Estimated by a model fitted to DFT

Task: estimate the ML-r2SCAN+rVV10 result for the interface between Ru (0001) and LaGaO₃ (010) (remark: this method failed a lab check: a work of adhesion's change between two substrates).
Answer: work of separation 2.24 J/m2

Task: estimate the ML-r2SCAN+rVV10 result for PtCoO₂ (01-12) on V₂C (010).
Answer: work of separation 3.68 J/m2

Q: What does ML-r2SCAN+rVV10 give for Ni₃Si (100) on BaWO₄ (001) (remark: this method failed a lab check: work of separation)?
A: The work of separation is 1.08 J/m2.

Q: What does ML-r2SCAN+rVV10 give for I41/a BaWO4(101) on I41/a SrMoO4(001)?
A: The work of separation is 0.54 J/m2.

Q: What does ML-r2SCAN+rVV10 give for Nb (110) on Ti₃AlN (100)?
A: The work of separation is 3.62 J/m2.

Q: What does ML-r2SCAN+rVV10 give for K(110) on S-ended Ti2SC(0001) (211 MAX structure) (remark: this method has passed no lab check, and failed one on pairs that react)?
A: The work of separation is 1.47 J/m2.

Q: What does ML-r2SCAN+rVV10 give for HfSi₂ (001) on In (110)?
A: The work of separation is 1.5 J/m2.

Q: What does ML-r2SCAN+rVV10 give for Ta (110) on Ni₂B (110)?
A: The work of separation is 5 J/m2.

Q: What does ML-r2SCAN+rVV10 give for SiTe₂ (0001) on In (001)?
A: The work of separation is 0.73 J/m2.

Q: What does ML-r2SCAN+rVV10 give for Nb₅Ge₃ (110) on RuO₂ (100)?
A: The work of separation is 5.1 J/m2.

Task: estimate the ML-r2SCAN+rVV10 result for R-3m TlSbTe2(10-14) on Fm-3m CaF2(110).
Answer: work of separation 0.3 J/m2

Q: What does ML-r2SCAN+rVV10 give for Fm-3m InTe(110) on Pm-3m FeNi3(110)?
A: The work of separation is 2.48 J/m2.

Task: estimate the ML-r2SCAN+rVV10 result for ZrN (100) on ZrSe₂ (0001) (remark: this method failed a lab check: work of separation).
Answer: work of separation 1.39 J/m2

Task: estimate the ML-r2SCAN+rVV10 result for CoPt (100) on Tm (0001).
Answer: work of separation 4.98 J/m2

Q: What does ML-r2SCAN+rVV10 give for RbAgO (110) on monoclinic Al₂O₃ (100)?
A: The work of separation is 0.42 J/m2.

Q: What does ML-r2SCAN+rVV10 give for Ta₂B (001) on NdScO₃ (100) (remark: this method failed a lab check: work of separation)?
A: The work of separation is 2.27 J/m2.

Task: estimate the ML-r2SCAN+rVV10 result for TiTc (110) on TiSe₂ (0001).
Answer: work of separation 2.12 J/m2

Q: What does ML-r2SCAN+rVV10 give for Ta₂GaC (0001) on Th₂N₂Te (103) (remark: this method failed a lab check: work of separation)?
A: The work of separation is 2.35 J/m2.

Task: estimate the ML-r2SCAN+rVV10 result for Ag (110) on Pr₂O₂Se (01-11) (remark: this method failed a lab check: work of separation).
Answer: work of separation 0.84 J/m2

Q: What does ML-r2SCAN+rVV10 give for Pm-3m Fe4N(110) on I41/amd ScVO4(101) (remark: this method failed a lab check: work of separation)?
A: The work of separation is 1.78 J/m2.

Task: estimate the ML-r2SCAN+rVV10 result for β-W (100) on perovskite CaSnO₃ (010) (remark: this method failed a lab check: work of separation).
Answer: work of separation 3.17 J/m2

Q: What does ML-r2SCAN+rVV10 give for P4/nmm TaMoN(001) on P-43m Cu3NbS4(110) (remark: this method failed a lab check: work of separation)?
A: The work of separation is 1.02 J/m2.

Q: What does ML-r2SCAN+rVV10 give for K₂HgO₂ (110) on ZnO (11-20)?
A: The work of separation is 0.79 J/m2.

Task: estimate the ML-r2SCAN+rVV10 result for LuS (100) on SrGa₄ (112).
Answer: work of separation 1.21 J/m2